Zr10C3N4 [Pm, No. 6] / ML-r2SCAN meta-GGA / phonon-limited resistivity at 300 K 50 μΩ cm
Ac5ScU2Te2S12 [R3m, No. 160] / ML-r²SCAN+rVV10 / formation energy -2.11 eV per atom
Si0.28125Ge0.6875Sn0.03125/Ge0.9375Sn0.0625 on InP(001) / ML-HSE06+SOC (remark: this method failed a lab check) / electron barrier from the first layer into the second -0.10 eV
cubic SiGe(110)/monoclinic SrBi2O4(100) / ML-r²SCAN+rVV10 (remark: this method failed a lab check) / work of separation 0.67 J/m²
GaAs0.3125Sb0.6875/In0.0625Ga0.9375As0.375Sb0.625 on GaAs(001) / ML-HSE06+SOC (remark: this method failed a lab check) / electron barrier from the first layer into the second -0.05 eV
Al3Ga on amorphous SiO2 / ML-r2SCAN meta-GGA (remark: a learned potential made the glass) / unrelaxed work of separation 0.77 J/m²
NiB on AlGaN2(0001) / ML-r²SCAN with HSE06 band edges (remark: this method failed a lab check) / electron barrier 2.22 eV
Y2Hf2O5Se2 [I4/mmm, No. 139], chromium at the yttrium position (Cr_{Y}) / ML-HSE06 hybrid DFT (remark: further charges may be stable) / transition level above valence band (0/-1) 1.09 eV
lambda-lanthanum orthoborate, silicon at the boron position (Si_{B}) / ML-r²SCAN with HSE06 band edges (remark: further charges may be stable) / transition level above valence band (+1/0) 3.78 eV
Al3Ga on amorphous Al2O3 with 2 O/nm² between them / ML-r2SCAN meta-GGA (remark: a learned potential made the glass; this method failed a lab check) / effective work function 3.66 eV
Ba3HfS5 [P4/mmm, No. 123] / ML-DD-RSH-CAM with spin-orbit coupling / estimated band gap 1.98 eV
BaZnBe2(BO3)2F2 [P-3] / ML-r2SCAN meta-GGA (remark: without LO-TO splitting) / highest zone-center phonon 1245 cm⁻¹
crystalline MoWC2 on top of ZrO2, with 7 O/nm² at the interface / ML-r2SCAN meta-GGA (remark: a learned potential made the glass) / unrelaxed work of separation 2.77 J/m²
amorphous Hf60Mo40 oxynitride with 48% N / ML-r2SCAN meta-GGA (remark: a learned potential made the glass) / static dielectric constant 24.6
junction between In0.9375Al0.0625As0.875Sb0.125 and AlSb on a (001) InP substrate / ML-HSE06+SOC (remark: this method failed a lab check) / hole barrier from the first layer into the second -0.18 eV
MgTi2VN4 [P2/c, No. 13] / ML-DFT (PBEsol) / phonon-limited resistivity at 300 K 59 μΩ cm